# Neural-network predictions for real and hypothetical materials (not calculations)

Compound & Space group & System & Method & Remark & Result \\
\hline
CuMg2ScO4 & P-3m1 & - & ML-r2SCAN meta-GGA & - & ε_inf 4.24 \\
AlP1−xSbx (x = 0.3125)/In0.8125Ga0.1875As0.0625P0.9375, pseudomorphic on In0.625Ga0.375P(001) & - & - & ML-HSE06 + spin-orbit coupling & this method failed a lab check & conduction band offset (In0.8125Ga0.1875As0.0625P0.9375 relative to AlP0.6875Sb0.3125) -0.12 eV \\
a-SiO2/(Mo,Ge)Ox/a-HfO2 (Mo:Ge = 50:50 in the interlayer) & - & - & ML-r2SCAN meta-GGA & a learned potential made the glass; this method failed a lab check; the HfO2 is largely crystalline & threshold voltage shift ΔVth -0.181 V \\
Hf9SiGe2C6 & #22 & - & ML-r2SCAN meta-GGA & - & bulk modulus K 185 GPa \\
Zn3Ni2 & #164 & (0001) surface & ML-r2SCAN meta-GGA & - & surface energy per unit area 1.44 J/m2 \\
Ti2Mn2In & I4/mmm & - & ML-GGA-PBEsol & - & estimated electronic band gap 0.00 eV \\
Ag2NiCo14HfY2 & #127 & - & ML-r2SCAN meta-GGA & - & estimated electronic band gap 0.00 eV \\
MnW3Ta4 & #123 & - & ML-r2SCAN meta-GGA & - & bare plasma frequency ωpl 6.12 eV \\
Al0.69Hf0.17Zr0.14O1.4N0.17 glass & - & - & ML-r2SCAN meta-GGA & a learned potential made the glass & low-frequency dielectric constant 12.9 \\
In86As14 glass & - & - & ML-r2SCAN with HSE06's shift & a learned potential made the glass; this method failed a lab check & estimated Tauc-plot optical bandgap 0.69 eV \\
Ta3Sc in contact with alumina, with 4.5 O/nm² at the interface & - & - & ML-r2SCAN meta-GGA & a learned potential made the glass & unrelaxed work of adhesion 3.02 J/m2 \\
TiMgTeO6 & #163 & (3-1-21) surface & ML-r2SCAN meta-GGA & - & VBM depth below vacuum 7.61 eV \\
trigonal zirconium diselenide (0001) on a trigonal lanthanum oxide (0001) substrate & - & - & ML-r2SCAN+rVV10 with HSE06 band edges & - & valence band offset (ZrSe2 relative to La2O3) 0.46 eV \\
Ga3Tl6ErPm2Te12 & #1 & - & ML-HSE06 with spin-orbit coupling where it matters, over all directions & - & effective mass of electrons 0.52 m_0 \\
CdCu2GeSe2O2 & #42 & (010) surface, from the bulk band edges & ML-r2SCAN meta-GGA & - & VBM depth below vacuum 5.30 eV \\
monoclinic yttrium tantalate (010) grown on hexagonal thulium(10-10) & - & - & ML-r2SCAN+rVV10 & this method failed a lab check & work of separation 1.93 J/m2 \\